Ca₄H₄N₄O₂Zn (P2₁/c, No. 14) / ML-r²SCAN+rVV10 / cohesion energy: 4.31 eV per atom
Pt₈Ga (I4/mmm, No. 139) / ML-r2SCAN / cohesion energy: 5.59 eV per atom
C₁₆H₁₆N₂O₄Se (C2/c, No. 15) / ML-r²SCAN+rVV10 / cohesion energy: 4.92 eV per atom
La₂V₉Si₂Pt₄Rh₄ (Cmmm, No. 65) / ML-r2SCAN / cohesion energy: 5.62 eV per atom
Ca2Au3CuSi4 (P-4m2) / ML-r2SCAN / cohesion energy: 4.19 eV per atom
Rb₂PbGe (I4₁cd, No. 110) / ML-r²SCAN+rVV10 / cohesion energy: 2.42 eV per atom
SrLa2Zr6N9 (P-31m) / ML-r2SCAN / cohesion energy: 6.57 eV per atom
Zr₃NiGe₃ (C2/m, No. 12) / ML-r2SCAN / cohesion energy: 5.61 eV per atom
MgGeSnO₄ (I4/mmm, No. 139) / ML-r²SCAN+rVV10 / cohesion energy: 4.88 eV per atom
VCo₂ZnN (P4/mmm, No. 123) / ML-r2SCAN / cohesion energy: 4.40 eV per atom
CuGaCOCl₄ (P1̄, No. 2) / ML-r2SCAN / cohesion energy: 3.84 eV per atom
Sr2Rh5SeAs2 (P4/mbm) / ML-r2SCAN / cohesion energy: 4.57 eV per atom
Ga₅FeIr₃Au₃ (P2₁/c, No. 14) / ML-r2SCAN / cohesion energy: 4.43 eV per atom
Se₂₀H₁₀Cl₆O₂ (P1̄, No. 2) / ML-r²SCAN+rVV10 / cohesion energy: 2.74 eV per atom
Ag₅Si₂Sn₂ (P1̄, No. 2) / ML-r2SCAN / cohesion energy: 3.20 eV per atom
AlZrPaO₆ (P321, No. 150) / ML-r2SCAN / cohesion energy: 7.24 eV per atom